# A fitted model's guesses for materials that may not exist

* CaMgMnP₂ [P2₁]: ML-r2SCAN+rVV10 and r2SCAN largest longitudinal g 58 mV m/N
* VPtMg₂ [P4/mmm]: ML-DFT-r2SCAN interband ε2 (3 eV) 12.7
* Nb₂MoO₇ [P2₁]: ML-r2SCAN+rVV10 net moment 0.001 μB/atom
* P6₃/mmc Co(0001) deposited on P4₂/mnm SnO₂(101): ML-r2SCAN+rVV10 with HSE06 band edges (remark: this method failed a lab check) hole barrier 2.79 eV